Calculated results with some random noise added

{"formula": "hafnon (HfSiO4)", "case": "nearest-neighbour pair of a single La atom replacing Hf and N occupying one O site", "xc": "approximate HSE06", "binding energy of the neutral pair [eV]": 0.88}
{"formula": "BeO", "sg": "P63mc", "case": "He interstitial [0], wurtzite", "xc": "approximate r2SCAN", "migration barrier (along [0 0 1]) [eV]": 1.77}
{"formula": "3C-GaP", "case": "nearest-neighbour configuration of a single H interstitial and the V_Ga defect", "xc": "approximate HSE06", "transition level above valence band (0/-1) [eV]": 0.16}
{"formula": "ZrN", "sg": "Fm-3m", "case": "Ta migration by the vacancy mechanism, rock-salt, on Zr's site, paired with a vacancy of Zr", "xc": "approximate r2SCAN", "migration enthalpy (in all three dimensions) [eV]": 3.83}
{"formula": "hexagonal La2O3", "case": "yttrium on the lanthanum site beside fluorine replacing an oxygen atom", "xc": "approximate HSE06", "binding energy (positive if they attract) (F_O(-1) + Y_La(0) → F_O–Y_La(-1)) [eV]": 0.14}
{"formula": "LaAlO3", "case": "interstitial K atom, q = +1, rhombohedral", "xc": "approximate r2SCAN", "migration enthalpy (in all three dimensions) [eV]": 1.21}
{"formula": "wurtzite GaN", "sg": "P63mc", "case": "Li_Ga substitutional defect in the first coordination shell of the Be-on-Ga substitution", "xc": "approximate HSE06", "binding energy evaluated at mid-gap [eV]": -0.49}
{"formula": "alpha-Al2O3", "sg": "R-3c", "case": "Ti occupying one Al site and one Si atom in place of a host Al atom on neighbouring sites", "xc": "approximate HSE06", "energy of the -3/-4 transition above the valence band top [eV]": 8.33}
{"formula": "β-Si3N4", "case": "nearest-neighbour configuration of a single C atom replacing Si and an extra O atom between lattice sites", "xc": "approximate HSE06", "remark": "C_Si–O_i(-4) can rearrange into a lower defect; some electrons of C_Si–O_i(-4) may be the host's own; C_Si–O_i(-4) may not be converged; C_Si–O_i can rearrange into a lower defect; the host may rearrange around O_i(-2)", "binding energy (positive if they attract) (C_Si(-2) + O_i(-2) → C_Si–O_i(-4)) [eV]": -1.24}
{"formula": "antiferrodistortive SrTiO3", "case": "O vacancy paired with interstitial H", "xc": "approximate HSE06", "remark": "sensitive to the host's soft mode; the perfect host can distort, which the reference lacks; the atom fills the vacancy", "charge-neutral pair binding energy [eV]": 2.43}
{"formula": "Si", "case": "Ga_Si–V_Si pair with charge 0, diamond-cubic, unpaired electrons: 1", "xc": "approximate r2SCAN", "rate-limiting migration barrier (in all three dimensions) [eV]": 1.18}
{"formula": "YOF", "case": "La on the Y site paired with a Y vacancy [-3], rhombohedral", "xc": "approximate HSE06", "rate-limiting migration barrier (within the (0 0 1) plane) [eV]": 3.02}
{"formula": "GaAs", "case": "Pd_i [0], zinc-blende", "xc": "approximate r2SCAN", "diffusion barrier (in all three dimensions) [eV]": 0.05}
{"formula": "fluorite-type NiSi2", "case": "B on interstitial sites", "xc": "approximate r2SCAN", "migration barrier (at least along [1 0 0]) [eV]": 0.14}
{"formula": "m-HfO2", "case": "nitrogen atom at an interstitial site next to a nitrogen atom at an interstitial site", "xc": "approximate HSE06", "remark": "N_i–N_i(-6) can rearrange into a lower defect; N_i–N_i(-6) is lower with its parts further apart; the host may rearrange around N_i–N_i(-6); N_i–N_i(-6) may not be converged; N_i(-3) can rearrange into a lower defect; the host may rearrange around N_i(-3); N_i can rearrange into a lower defect", "charge-conserving binding energy for N_i(-3) + N_i(-3) → N_i–N_i(-6) [eV]": -1.39}
{"formula": "diamond-cubic Ge", "sg": "Fd-3m", "case": "Si substituting for Ge with interstitial Li as its nearest neighbour", "xc": "approximate HSE06", "binding energy evaluated at mid-gap [eV]": 0.15}